Estimated by a model fitted to DFT

compound & space group & system & method & migration barrier [eV] \\
\hline
HfZrO$_{4}$ & Pc & iron interstitial migration, ordered ferroelectric, neutral charge state & estimated HSE06 & 1.6 \\
AlN & - & hafnium interstitial migration, 1+ charge state & surrogate HSE06 & 1.77 \\
MgO & - & migration of the Cl$_\text{O}$–V$_\text{O}$ pair, 1+ charge state & ML-predicted r2SCAN & 4.62 \\
WS2 & P63/mmc & Mo migration by the interstitial mechanism, bulk 2H, charge 0 & estimated HSE06 & 1.43 \\
HfO$_{2}$ & P2$_{1}$/c & gold interstitial migration, monoclinic, 1+ charge state & ML-r2SCAN & 2.51 \\
CaF$_{2}$ & Fm$\bar{3}$m & germanium interstitial migration, fluorite-type, 2+ charge state & surrogate r2SCAN & 1.74 \\
CdTe & - & nitrogen interstitial migration, neutral charge state & ML-predicted r2SCAN & 0.84 \\
TiC & Fm$\bar{3}$m & helium interstitial migration, rock-salt & ML-predicted r2SCAN & 0.97 \\